glassy Zr$_{18.4}$Hf$_{12.1}$Al$_{8.6}$O$_{34.7}$N$_{26.2}$ was studied in ML-r2SCAN+rVV10 (remark: a learned potential made the glass), where its formation energy E$_{f}$ equals -2.69 eV per atom.
Within ML-r2SCAN meta-GGA, glassy W-P-Si-Ni (33 at.% P, 24 at.% Si and 2 at.% Ni, balance W) (remark: a learned potential made the glass) is found to have a formation energy E$_{f}$ of -0.01 eV per atom.